These calculated values have been blurred a little, so none is exact

1. β-Si3N4, C at a site normally held by Si and a vacant Si site on neighbouring sites: approximate HSE06 (remark: the host may rearrange around C_Si–v_Si(-1); C_Si–v_Si can rearrange into a lower defect) 0/-1 transition level relative to the CBM (downward) 4.34 eV
2. α-quartz SiO2, C occupying one Si site immediately neighbouring the Li_i defect: approximate HSE06 (remark: C_Si–Li_i can rearrange into a lower defect) transition level below conduction band (+1/0) 2.01 eV
3. wurtzite AlN, C on N's site next to Mg on Al's site: approximate HSE06 0/-1 level below the conduction band minimum 4.45 eV
4. 4H-SiC, O_i defect next to a single H interstitial: approximate HSE06 distance of the +1/-1 level below the conduction band 0.77 eV
5. monoclinic ZrO2, complex of Ca at a Zr site and a missing O atom: approximate HSE06 (remark: the host may rearrange around Ca_Zr–v_O(+2); a lower state of Ca_Zr–v_O(+2) may be missing) transition level below conduction band (+2/0) 4.9 eV
6. beta-Ga2O3, Zn on Ga's site next to Zn on Ga's site: approximate HSE06 (remark: the host may rearrange around Zn_Ga–Zn_Ga(+1)) charge transition level (+1/0) below the conduction band minimum 2.95 eV
7. corundum (Al2O3), nearest-neighbour configuration of Mg substituting for Al and C at a site normally held by Al: approximate HSE06 (remark: C_Al–Mg_Al(-5) has rearranged away from the named sites; the host may rearrange around C_Al–Mg_Al(-5); some electrons of C_Al–Mg_Al(-5) may be the host's own; C_Al–Mg_Al(-5) may not be converged; C_Al–Mg_Al(-6) can rearrange into a lower defect; C_Al–Mg_Al(-6) has rearranged away from the named sites; the host may rearrange around C_Al–Mg_Al(-6); some electrons of C_Al–Mg_Al(-6) may be the host's own; C_Al–Mg_Al(-6) may not be converged) CBM-referenced depth of ε(-5/-6) 0.3 eV
8. wurtzite GaN, V_Ga vacancy: approximate HSE06 -1/-2 thermodynamic level below the CBM 1.62 eV
9. quartz-type GeO2, Hf_Ge-Si_Ge complex: approximate HSE06 depth of the +1/0 level below the CBM 4.7 eV